compound, method, remark, result
InAs/In0.25Al0.75Sb on Al0.6875Ga0.3125As(001), ML-HSE06+SOC, this method failed a lab check, conduction band step from InAs to In0.25Al0.75Sb 0.60 eV
AlP0.8125Sb0.1875/AlAs0.4375P0.5625 on In0.5625Ga0.4375P(001), ML-HSE06+SOC, this method failed a lab check, conduction band step from AlP0.8125Sb0.1875 to AlAs0.4375P0.5625 0.04 eV
"interface of In0.0625Ga0.9375As0.875P0.125 with AlSb, pseudomorphic on In0.486Ga0.514As(110)", ML-HSE06+SOC, this method failed a lab check, conduction band step from In0.0625Ga0.9375As0.875P0.125 to AlSb 0.57 eV
"interface of AlSb with Al0.375Ga0.625Sb, pseudomorphic on InP0.875Sb0.125(001)", ML-HSE06+SOC, this method failed a lab check, conduction band step from AlSb to Al0.375Ga0.625Sb 0.05 eV
Cd0.625Mg0.375Te/Hg0.625Mg0.375Te on CdTe(110), ML-HSE06+SOC, this method failed a lab check, conduction band step from Cd0.625Mg0.375Te to Hg0.625Mg0.375Te -0.77 eV
"interface of ZnSe with GaP0.5Sb0.5, pseudomorphic on GaAs(001)", ML-HSE06+SOC, this method failed a lab check, conduction band step from ZnSe to GaP0.5Sb0.5 0.24 eV
"interface of Al0.25Ga0.75As0.25P0.75 with GaAs0.5625P0.4375, pseudomorphic on In0.375Al0.3125Ga0.3125P(110)", ML-HSE06+SOC, this method failed a lab check, conduction band step from Al0.25Ga0.75As0.25P0.75 to GaAs0.5625P0.4375 0.02 eV
"interface of GaAs0.6875Sb0.3125 with AlP, pseudomorphic on GaAs(110)", ML-HSE06+SOC, this method failed a lab check, conduction band step from GaAs0.6875Sb0.3125 to AlP -0.27 eV
"interface of In0.375Ga0.625P with Al0.9375Ga0.0625As, pseudomorphic on In0.875Al0.125As(001)", ML-HSE06+SOC, this method failed a lab check, conduction band step from In0.375Ga0.625P to Al0.9375Ga0.0625As 0.23 eV
"interface of In0.4375Ga0.5625P with Si0.96875Ge0.03125, pseudomorphic on InAs(001)", ML-HSE06+SOC, this method failed a lab check, conduction band step from In0.4375Ga0.5625P to Si0.96875Ge0.03125 -0.58 eV
In0.5625Al0.4375As0.875Sb0.125/Zn0.0625Mg0.9375S on InP(001), ML-HSE06+SOC, this method failed a lab check, conduction band step from In0.5625Al0.4375As0.875Sb0.125 to Zn0.0625Mg0.9375S 0.64 eV
"interface of In0.875Al0.125P with GaAs0.625P0.375, pseudomorphic on GaAs(001)", ML-HSE06+SOC, this method failed a lab check, conduction band step from In0.875Al0.125P to GaAs0.625P0.375 0.18 eV
In0.3125Al0.6875As0.3125P0.6875/Ge on GaAs(001), ML-HSE06+SOC, this method failed a lab check, conduction band step from In0.3125Al0.6875As0.3125P0.6875 to Ge -0.03 eV
"interface of Zn0.3125Cd0.6875Se with In0.5Al0.5As, pseudomorphic on InP(001)", ML-HSE06+SOC, this method failed a lab check, conduction band step from Zn0.3125Cd0.6875Se to In0.5Al0.5As 0.46 eV
"interface of GaAs0.3125P0.6875 with In0.4375Al0.125Ga0.4375As, pseudomorphic on GaAs(001)", ML-HSE06+SOC, this method failed a lab check, conduction band step from GaAs0.3125P0.6875 to In0.4375Al0.125Ga0.4375As -0.39 eV
InP0.5625Sb0.4375/Si0.6875Ge0.3125 on InP(001), ML-HSE06+SOC, this method failed a lab check, conduction band step from InP0.5625Sb0.4375 to Si0.6875Ge0.3125 -0.31 eV
"interface of Hg0.1875Mg0.8125S with GaAs0.5P0.5, pseudomorphic on GaAs(001)", ML-HSE06+SOC, this method failed a lab check, conduction band step from Hg0.1875Mg0.8125S to GaAs0.5P0.5 0.37 eV
"interface of In0.4375Ga0.5625As with In0.5625Ga0.4375P, pseudomorphic on GaAs(001)", ML-HSE06+SOC, this method failed a lab check, conduction band step from In0.4375Ga0.5625As to In0.5625Ga0.4375P 0.45 eV
"interface of Zn0.5Cd0.5Se with Hg0.25Mg0.75S0.3125Se0.6875, pseudomorphic on InP(110)", ML-HSE06+SOC, this method failed a lab check, conduction band step from Zn0.5Cd0.5Se to Hg0.25Mg0.75S0.3125Se0.6875 0.15 eV
Al0.0625Ga0.9375As/Ge on GaAs(001), ML-HSE06+SOC, this method failed a lab check, conduction band step from Al0.0625Ga0.9375As to Ge -0.02 eV
"interface of Zn0.3125Cd0.6875Se with Al0.6875Ga0.3125P0.125Sb0.875, pseudomorphic on In0.8125Ga0.1875As0.3125P0.6875(110)", ML-HSE06+SOC, this method failed a lab check, conduction band step from Zn0.3125Cd0.6875Se to Al0.6875Ga0.3125P0.125Sb0.875 0.75 eV
"interface of GaAs with Al0.1875Ga0.8125As, pseudomorphic on InP(001)", ML-HSE06+SOC, this method failed a lab check, conduction band step from GaAs to Al0.1875Ga0.8125As 0.14 eV
InAs0.75Sb0.25/AlSb on InP(001), ML-HSE06+SOC, this method failed a lab check, conduction band step from InAs0.75Sb0.25 to AlSb 0.96 eV
"interface of In0.5625Ga0.4375P with Al0.6875Ga0.3125Sb0.625P0.375, pseudomorphic on GaP0.8125Sb0.1875(110)", ML-HSE06+SOC, this method failed a lab check, conduction band step from In0.5625Ga0.4375P to Al0.6875Ga0.3125Sb0.625P0.375 -0.29 eV